interface between Pr₂O₃ and InP; ML-r2SCAN with hybrid band edges, after melting in r2SCAN (remark: this method failed a lab check; 4f levels left out); conduction band offset (Pr₂O₃ relative to InP): 2.25 eV
interface between SiN₀.₁₉O₁.₇₁ and Ge; ML-r2SCAN with hybrid band edges (remark: a learned potential made the glass; this method failed a lab check); conduction band offset (Si₁O₁.₇₁N₀.₁₉ relative to Ge): 4.21 eV
interface between La₀.₉Eu₀.₁O₁.₂₄N₀.₁₄ and GaN; ML-r2SCAN with hybrid band edges (remark: a learned potential made the glass; this method failed a lab check); conduction band offset (La₀.₉Eu₀.₁O₁.₂₄N₀.₁₄ relative to GaN): 1.11 eV
interface between ZrN₀.₃₆O₁.₄₅ and single-layer MoSe₂; ML-r2SCAN with hybrid band edges (remark: a learned potential made the glass; this method failed a lab check); conduction band offset (Zr₁O₁.₄₅N₀.₃₆ relative to MoSe₂): 1.26 eV
interface between Be₀.₉Er₀.₁O₁.₀₅ and GaSb; ML-r2SCAN with hybrid band edges (remark: a learned potential made the glass; this method failed a lab check; 4f levels left out); conduction band offset (Be₀.₉Er₀.₁O₁.₀₅ relative to GaSb): 3.34 eV
interface between CaO and 4H-SiC; ML-r2SCAN with hybrid band edges (remark: a learned potential made the glass; this method failed a lab check); conduction band offset (CaO relative to 4H-SiC): -0.60 eV
interface between Ga₀.₆Ti₀.₄O₁.₂₄N₀.₃₁ and 4H-SiC; ML-r2SCAN with hybrid band edges (remark: a learned potential made the glass; this method failed a lab check); conduction band offset (Ga₀.₆Ti₀.₄O₁.₂₄N₀.₃₁ relative to 4H-SiC): -0.27 eV
amorphous Al0.5Er0.5O1.09N0.27 on GaN; ML-r2SCAN with hybrid band edges (remark: a learned potential made the glass; this method failed a lab check; 4f levels left out); conduction band offset (Al₀.₅Er₀.₅O₁.₀₉N₀.₂₇ relative to GaN): 1.57 eV
interface between Si₀.₆Zn₀.₄O₁.₆ and 4H-SiC; ML-r2SCAN with hybrid band edges (remark: a learned potential made the glass; this method failed a lab check); conduction band offset (Si₀.₆Zn₀.₄O₁.₆ relative to 4H-SiC): 0.98 eV
interface between Lu₀.₆P₀.₄O₁.₉ and 3C-SiC; ML-r2SCAN with hybrid band edges (remark: a learned potential made the glass; this method failed a lab check); conduction band offset (Lu₀.₆P₀.₄O₁.₉ relative to 3C-SiC): 3.47 eV
interface between La₀.₅Sn₀.₅O₁.₅N₀.₁₇ and GaN; ML-r2SCAN with hybrid band edges (remark: a learned potential made the glass; this method failed a lab check); conduction band offset (La₀.₅Sn₀.₅O₁.₅N₀.₁₇ relative to GaN): 0.08 eV
interface between Sc₀.₈Lu₀.₂O₁.₀₉N₀.₂₇ and single-layer MoS₂; ML-r2SCAN with hybrid band edges (remark: a learned potential made the glass; this method failed a lab check); conduction band offset (Sc₀.₈Lu₀.₂O₁.₀₉N₀.₂₇ relative to MoS₂): 2.62 eV
interface between Ti₀.₄Si₀.₆O₂ and InSb; ML-r2SCAN with hybrid band edges (remark: a learned potential made the glass; this method failed a lab check); conduction band offset (Si₀.₆Ti₀.₄O₂ relative to InSb): 2.83 eV
amorphous Ga0.5Si0.5O0.39N0.91 on 4H-SiC; ML-r2SCAN with hybrid band edges (remark: a learned potential made the glass; this method failed a lab check); conduction band offset (Ga₀.₅Si₀.₅O₀.₃₉N₀.₉₁ relative to 4H-SiC): 0.27 eV
interface between Ca₀.₇Er₀.₃O₀.₉₉N₀.₁₁ and Si₃Ge; ML-r2SCAN with hybrid band edges (remark: a learned potential made the glass; this method failed a lab check; 4f levels left out); conduction band offset (Ca₀.₇Er₀.₃O₀.₉₉N₀.₁₁ relative to Si₃Ge): 1.21 eV
amorphous B0.8Hf0.2O1.37N0.15 on 4H-SiC; ML-r2SCAN with hybrid band edges (remark: a learned potential made the glass; this method failed a lab check); conduction band offset (B₀.₈Hf₀.₂O₁.₃₇N₀.₁₅ relative to 4H-SiC): 2.43 eV